These calculated values have been blurred a little, so none is exact

{"formula": "baddeleyite-type hafnium dioxide", "case": "Cu–Ca defect pair (Cu_{i}–Ca_{Hf})", "xc": "approximate DFT-HSE06", "pairing energy (Ca_{Hf} (q = -2) + Cu_{i} (q = +1) -> (Ca_{Hf}-Cu_{i}) (q = -1), energy cost of separating the pair) [eV]": 0.71}
{"formula": "cubic diamond (carbon)", "case": "P–Be defect pair (P_{C}–Be_{C})", "xc": "approximate DFT-HSE06", "pairing energy (Fermi energy at mid-gap, energy cost of separating the pair) [eV]": 1.49}
{"formula": "zinc-blende InP", "sg": "F-43m", "case": "P on In's site next to Zn on In's site", "xc": "approximate DFT-HSE06", "pairing energy (neutral pair from neutral constituents, energy cost of separating the pair) [eV]": 1.44}
{"formula": "alpha-aluminium oxide", "sg": "R-3c, rhombohedral", "case": "H–N defect pair (H_{i}–N_{O})", "xc": "approximate DFT-HSE06", "pairing energy (N_{O} (q = 0) + H_{i} (q = +1) -> (N_{O}-H_{i}) (q = +1), energy cost of separating the pair) [eV]": 0.46}
{"formula": "hexagonal lanthanum(III) oxide", "case": "Zr–Al defect pair (Zr_{La}–Al_{La})", "xc": "approximate DFT-HSE06", "pairing energy (Fermi energy at mid-gap, energy cost of separating the pair) [eV]": 0.7}
{"formula": "β-trisilicon tetranitride", "case": "C–C defect pair (C_{N}–C_{N})", "xc": "approximate DFT-HSE06", "pairing energy (Fermi energy at mid-gap, energy cost of separating the pair) [eV]": 0.31}
{"formula": "ZnTe (zinc telluride)", "case": "H–P defect pair (H_{i}–P_{Te})", "xc": "approximate DFT-HSE06", "pairing energy (P_{Te} (q = -1) + H_{i} (q = -1) -> (P_{Te}-H_{i}) (q = -2), energy cost of separating the pair) [eV]": -0.36}
{"formula": "α-quartz germanium oxide", "sg": "P3121, trigonal", "case": "H–N defect pair (H_{i}–N_{O})", "xc": "approximate DFT-HSE06", "pairing energy (N_{O} (q = 0) + H_{i} (q = +1) -> (N_{O}-H_{i}) (q = +1), energy cost of separating the pair) [eV]": 0.3}